Estimates, from a fitted model

Columns: ML-estimated band gap [eV]; ML-estimated enthalpy of formation [eV/atom]; ML-estimated volume per atom [Å^3]
Ba<sub>0.8</sub>Sr<sub>0.2</sub>O | 4.11 -2.89 20
Ga<sub>0.878</sub>In<sub>0.122</sub>P<sub>0.3</sub>Sb<sub>0.7</sub> | 0.87 -0.28 26
rhombohedral KScSe<sub>2</sub> (R-3m) | 2.46 -1.84 26
Nd<sub>2</sub>ZrSe<sub>5</sub> | 0.95 -1.93 24
LiZnBiO<sub>3</sub> | 2.55 -1.61 13.3
Mg<sub>2</sub>GeS<sub>4</sub> | 3.15 -1.19 20
Sr<sub>10</sub>LiC<sub>3</sub>Br<sub>3</sub>N<sub>10</sub> | 3.31 -1.27 20
C<sub>4</sub>SeN<sub>4</sub> | 3.99 0.59 16.0
LiHgAsO<sub>4</sub> | 3.40 -1.47 12.8
Rb<sub>2</sub>VCu<sub>2</sub>Se<sub>4</sub> | 1.48 -0.89 26
cubic Cs<sub>2</sub>WO<sub>0.82</sub>Cl<sub>5.18</sub> (Fm-3m) | 1.21 -1.80 29
Cmcm BaCuO2 | 1.42 -1.87 16.3
Lu<sub>1.6</sub>Er<sub>0.4</sub>S<sub>3</sub> | 2.52 -2.28 23
Zn<sub>0.4</sub>Be<sub>1.6</sub>SnSiP<sub>4</sub> | 1.77 -0.35 18.6
tetragonal Ag<sub>2</sub>CdGeTe<sub>4</sub> (I-42m) | 0.69 -0.18 31
TaKS<sub>2</sub>O<sub>7</sub> | 4.44 -2.05 14.8
YCuAsO<sub>5</sub> | 2.93 -2.22 12.9
Na<sub>0.068</sub>Ag<sub>0.612</sub>Ga<sub>0.64</sub>Si<sub>0.35</sub>S<sub>2</sub> | 3.18 -0.75 21
tetragonal Tl<sub>5</sub>Hg<sub>1.98</sub>Pb<sub>0.02</sub>I<sub>4</sub>Br<sub>5</sub> (I4/mcm) | 2.49 -0.68 35
NaCa<sub>3</sub>SbO<sub>6</sub> | 4.51 -2.70 13.0
CsEuPSe<sub>4</sub> | 1.96 -1.22 32
Zn<sub>0.7</sub>S<sub>0.8</sub>Ga<sub>0.2</sub>P<sub>0.3</sub> | 2.55 -0.85 20
trigonal Ge<sub>0.4</sub>Sn<sub>0.6</sub>Bi<sub>3</sub>SbTe<sub>7</sub> (P-3m1) | 0.23 -0.21 32
Ce<sub>2</sub>Tl<sub>2</sub>Cd<sub>3</sub>Te<sub>7</sub> | 1.19 -0.87 33